Provenance: each value below was estimated by a machine-learned model emulating the named method, and none was calculated or measured. Some random noise has been added.

Estimated segregation energy for a single Sn atom replacing Si at the Si(110) face beneath a layer of VN (remark: an idealized interface) (surrogate r2SCAN): -0.4 eV.
For the Hf_Mg substitutional defect and the Ti interstitial in adjacent positions in the MgO (Fm-3m) lattice, surrogate HSE06 gives the binding energy (neutral pair relative to its separate neutral parts, positive if bound) as about 2.24 eV.
The surrogate r2SCAN+rVV10 data give the impurity-modified work of separation for a layer of Cu(111) on a substrate of cuprite-type Cu2O(111) with S at an areal density of 9.7 nm^-2 sandwiched between them (remark: this method failed a lab check: a work of adhesion's change between two substrates) as 1.2 J/m².
If you need the bulk-to-interface transfer energy (dopant energy at the best interface site minus that in the semiconductor) for the Au/Ge(001) heterointerface hosting interstitial Zr (remark: an idealized interface), surrogate r2SCAN gives -3.75 eV.
The surrogate r2SCAN+rVV10 prediction for the relaxed interfacial work of separation of a layer of Rh(001) on a substrate of Ga2O3(11-20) (corundum structure) with 2/3 ML of Cl sandwiched between them (remark: this method failed a lab check: a work of adhesion's change between two substrates) is 0.2 J/m2.
For reference, the surrogate r2SCAN segregation energy for a single Cl interstitial at an interface site in the Hf5Ge3/Ge(111) stack (remark: an idealized interface) is -3.8 eV.
In surrogate HSE06, the binding energy (neutral pair relative to its separate neutral parts, positive if bound) associated with the first-neighbour pair formed by one N atom in place of a host O atom and the Zr interstitial in CeO2 is 1.9 eV.
For reference, the surrogate HSE06 defect-pair binding energy for an interstitial Pd atom and Nb occupying one Cu site on neighbouring sites in cuprite Cu2O (remark: all defects neutral) is about 2.8 eV.
Turning to a single Cu atom replacing Ge paired with an extra Mo atom between lattice sites at nearest-neighbour distance in Ge (Fd-3m), the surrogate HSE06 pair stabilization energy (energy saved by combining two neutral defects into a neutral complex) amounts to about 1.8 eV.
The pair binding strength (energy by which the neutral pair lies below its separate neutral constituents) for Ru on the Si sublattice immediately neighbouring Hf occupying one Ge site in SiGe (F-43m), according to surrogate HSE06, is about 1.3 eV.
Note on the nearest-neighbour configuration of Co at an interstitial site and Ni occupying one Ti site in anatase TiO2: pair binding energy (neutral charge states, negative if unbound) with surrogate HSE06 is about 3.6 eV.
Within surrogate HSE06, the complex binding energy (sum of the two neutral formation energies minus that of the neutral pair) for a complex of Ni at a site normally held by Ge and the Al_i defect at nearest-neighbour separation in germanium comes to about 2.6 eV.
Surrogate r2SCAN puts the bulk-to-interface transfer energy (dopant energy at the best interface site minus that in the semiconductor) for C occupying one Si site at the junction of IrSi and Si(110) (remark: an idealized interface) at 0.1 eV.
The neutral-pair binding energy (positive when the pair is more stable than its separate neutral parts) obtained with surrogate HSE06 for the Cu interstitial paired with the Ti_La substitutional defect at nearest-neighbour distance in hexagonal La2O3 is 1.42 eV.
